{"formula": "Zn4O2PH", "sg": "R-3, #148", "xc": "ML-r2SCAN meta-GGA", "incompressibility [GPa]": 73}
{"formula": "Al0.9375Ga0.0625As0.375Sb0.625/MgSe interface, strained to InP (001)", "xc": "ML-HSE06+SOC", "remark": "this method failed a lab check", "valence-band offset (Al0.9375Ga0.0625As0.375Sb0.625 minus MgSe) [eV]": 2.2}